Estimated by a model fitted to DFT

P42/mnm MgSb2O6(100) on P42/mnm NiF2(100); ML-predicted r2SCAN+rVV10; work of separation per unit area: 2.45 J/m²
tetragonal Ir3Si(001) with a hexagonal NbAu2(10-11) overlayer; ML-predicted r2SCAN+rVV10; work of separation per unit area: 4.37 J/m²